# Predictions of a model fitted to DFT for possibly hypothetical materials (not calculations)

Compound & Space group & Theory & Estimated bandgap energy [eV] \\
\hline
MgZn26S27 & F-43m & ML-HSE06 hybrid DFT & 3.33 \\
CdLi$_2$I$_4$ & #227 & ML-DD-r2SCANH with spin-orbit coupling & 3.91 \\